Properties predicted by machine learning for known or invented materials (not calculations)

ML-r²SCAN run on MnAlRe4B2 (space group P2/m) finished: incompressibility = 278 GPa